README: all listed values are machine-learned estimates of what the stated method would give and should not be cited as calculations or measurements. Some random noise has been added.

Estimated r2SCAN+rVV10 puts the relaxed separation work for a layer of rhodium(001) on a substrate of polar orthorhombic hafnia-structured zirconia(100) with 5.8 N atoms per square nanometre sandwiched between them (remark: this method failed a lab check: a work of adhesion's change between two substrates) at about 1.1 J/m2.
Modelling an interface holding 1/3 ML of O between cobalt(0001) and titanium nitride (110) (remark: this method has passed no lab check, and failed one on pairs that react) with estimated r2SCAN+rVV10, one finds that the relaxed work of separation (impurity left on the energetically preferred surface) is 1.27 J/m2.
For one C atom in an interstitial position at the interface that silicon(001) forms with TiNi₂Ga (remark: an idealized interface), estimated r²SCAN gives the segregation energy (dopant energy at the best interface site minus that inside the semiconductor) as about -1.66 eV.
With exchange and correlation described by estimated HSE, the pair binding energy (neutral pair from neutral constituents, positive means attraction) for the P_O-W_i complex in beta-gallium sesquioxide (C2/m) is about 2.55 eV.
